Predictions of a model fitted to DFT for known or invented materials.

HfGa7Ni27Pt4 (P-31m) by ML-DFT (r2SCAN) => d ln M/d ln V 1.4
ordered Ba0.25Sr0.75O (Cmmm), point defect La_Sr, in the growth that favours it most by ML-r2SCAN with HSE06 band edges (remark: further charges may be stable) => defect formation energy at the valence band maximum (q = +1) -3.9 eV
Hf3Ti2TaPd8 (P4/mmm) by ML-DFT (r2SCAN) => elastic tensor component C12 163 GPa
Zr4SnSb3Se5 (P-3m1) by ML-DFT (r2SCAN) => volume per atom 26 Å³ per atom
HfGeSe4 (P2/m) by ML-r2SCAN+rVV10 => longitudinal sound velocity 3.0 km s⁻¹
CaIrAgRh2 (I4mm) by ML-DFT (r2SCAN) => reflectivity at 450 nm 58 %
SrIn2Te2Se2 (Cccm) by ML-r2SCAN+rVV10 => energy separation ΔE to the next valence band 0.02 eV
NaZnPO4 (I41/a) by ML-DFT (r2SCAN) => zero-point energy 81 meV per atom
Mg14NiTiO16 (Pmmm) by ML-r2SCAN+U => average sound velocity 6.4 km s⁻¹
Zr2NbSe6 (C2/m) by ML-r2SCAN+rVV10 => θ_Debye 208 K
AuIn3 (Cmcm) by ML-DFT (r2SCAN) => interband contribution to ε_2 at 1.5 eV 44
CdGeAs2 (I-42d), As on Cd's site by ML-r2SCAN with HSE06 band edges (remark: further charges may be stable) => charge-state transition level (0/-) under the CBM 0.0 eV
BaGeSe2 (Pmc21), at 300 K by ML-r2SCAN+rVV10 => C_V/V 1.4 MJ/(m³ K)
Sr2AcGaO5 (I4/mcm) by ML-r2SCAN shifted to the HSE06 gap => long-wavelength refractive-index anisotropy 0.015
Mg15Cd2Hg3Se20 (P21/c), at 300 K by ML-DFT (r2SCAN) => κ_lat 1.1 W m⁻¹ K⁻¹
C4H5CuN2Ga3 (P21/c) by ML-r2SCAN+SOC => valence-band spin-splitting strength α_v 0.000 eV Å